{"compound": "amorphous Ta0.8Si0.2O2.4/Si heterojunction", "method": "ML-r2SCAN with hybrid band edges", "remark": "a learned potential made the glass; this method failed a lab check", "electron barrier from the semiconductor into the insulator [eV]": 0.69}
{"compound": "amorphous Y0.9Ti0.1O0.94N0.4/Si heterojunction", "method": "ML-r2SCAN with hybrid band edges", "remark": "a learned potential made the glass; this method failed a lab check", "electron barrier from the semiconductor into the insulator [eV]": 1.14}
{"compound": "amorphous Si0.7Nb0.3O1.84N0.2/GaN heterojunction", "method": "ML-r2SCAN with hybrid band edges", "remark": "a learned potential made the glass; this method failed a lab check", "electron barrier from the semiconductor into the insulator [eV]": 1.76}
{"compound": "amorphous Al0.5Ta0.5O1.71N0.19/Ge heterojunction", "method": "ML-r2SCAN with hybrid band edges", "remark": "a learned potential made the glass; this method failed a lab check", "electron barrier from the semiconductor into the insulator [eV]": 1.89}
{"compound": "amorphous In0.8Mg0.2O1.4/GaN heterojunction", "method": "ML-r2SCAN with hybrid band edges", "remark": "a learned potential made the glass; this method failed a lab check", "electron barrier from the semiconductor into the insulator [eV]": -1.44}
{"compound": "amorphous Ca0.6Hf0.4O1.4 on monolayer MoSe2", "method": "ML-r2SCAN with hybrid band edges", "remark": "a learned potential made the glass; this method failed a lab check", "electron barrier from the semiconductor into the insulator [eV]": 3.06}
{"compound": "amorphous Ge0.6Ga0.4O1.8/3C-SiC heterojunction", "method": "ML-r2SCAN with hybrid band edges", "remark": "a learned potential made the glass; this method failed a lab check", "electron barrier from the semiconductor into the insulator [eV]": 0.30}
{"compound": "amorphous Al0.5Ca0.5O0.76N0.33 on GaN", "method": "ML-r2SCAN with hybrid band edges", "remark": "a learned potential made the glass; this method failed a lab check", "electron barrier from the semiconductor into the insulator [eV]": 1.25}
{"compound": "amorphous Tb0.7Si0.3O1.65/GaN heterojunction", "method": "ML-r2SCAN with hybrid band edges", "remark": "a learned potential made the glass; this method failed a lab check; 4f levels left out", "electron barrier from the semiconductor into the insulator [eV]": 2.23}
{"compound": "amorphous Be0.8Al0.2O1.1 on monolayer MoS2", "method": "ML-r2SCAN with hybrid band edges", "remark": "a learned potential made the glass; this method failed a lab check", "electron barrier from the semiconductor into the insulator [eV]": 3.52}
{"compound": "amorphous B0.7Ti0.3ON0.43/4H-SiC heterojunction", "method": "ML-r2SCAN with hybrid band edges", "remark": "a learned potential made the glass; this method failed a lab check", "electron barrier from the semiconductor into the insulator [eV]": 0.74}
{"compound": "amorphous Pr0.8Si0.2O1.6 on GaN", "method": "ML-r2SCAN with hybrid band edges", "remark": "a learned potential made the glass; this method failed a lab check; 4f levels left out", "electron barrier from the semiconductor into the insulator [eV]": 1.99}